A fitted model's guesses for possibly hypothetical materials (not simulated directly).

We ran ML-PBEsol with spin–orbit coupling on AlMg₆Ba₂ (space group C2/m, #12) and found that its resistivity ρ at 300 K is 50 uOhm cm.
When La₄Yb (space group R-3, #148) is calculated with ML-DFT-r2SCAN, the resistivity ρ at 300 K is 104 uOhm cm.
We ran ML-DFT-r2SCAN on Sc8SiAuN2 (space group P-1) and found that its resistivity ρ at 300 K is 108 uOhm cm.
We ran ML-DFT-r2SCAN on Hg₅Rh₁₂Sc₉ (space group Pccm, #49) and found that its resistivity ρ at 300 K is 18 uOhm cm.
We ran ML-DFT-r2SCAN on Nb₄Ta₈Mg₃N₁₂ (space group R-3m, #166) and found that its resistivity ρ at 300 K is 61 uOhm cm.
We ran ML-DFT-r2SCAN on AuCoZn₃Al₄ (space group R-3m, #166) and found that its resistivity ρ at 300 K is 13 uOhm cm.
When In₅IrYb (space group P4/mmm, #123) is calculated with ML-DFT-r2SCAN, the resistivity ρ at 300 K is 15 uOhm cm.
When Pd₆AgTe (space group I4/mmm, #139) is calculated with ML-DFT-r2SCAN, the resistivity ρ at 300 K is 12 uOhm cm.
When Ga₆Ir₇Tb₄ (space group Im-3m, #229) is calculated with ML-DFT-r2SCAN, the resistivity ρ at 300 K is 62 uOhm cm.
We ran ML-DFT-r2SCAN on Sc₄NiC₂Bi (space group P-6m2, #187) and found that its resistivity ρ at 300 K is 29 uOhm cm.
When Nb₄As₃ (space group Cmce, #64) is calculated with ML-DFT-PBEsol, the resistivity ρ at 300 K is 84 uOhm cm.
When AlRhLu (space group P-62m, #189) is calculated with ML-DFT-r2SCAN, the resistivity ρ at 300 K is 46 uOhm cm.
When Bi₈Ir₃Co (space group Cmmm, #65) is calculated with ML-DFT-r2SCAN, the resistivity ρ at 300 K is 44 uOhm cm.
When ZnSc₂B₂ (space group Cmmm, #65) is calculated with ML-DFT-PBEsol, the resistivity ρ at 300 K is 19 uOhm cm.
When Sc9Si2Mo9Rh4 (space group P-42m) is calculated with ML-DFT-r2SCAN, the resistivity ρ at 300 K is 66 uOhm cm.
We ran ML-DFT-PBEsol on Ba5Rh14P10 (space group Fmmm) and found that its resistivity ρ at 300 K is 90 uOhm cm.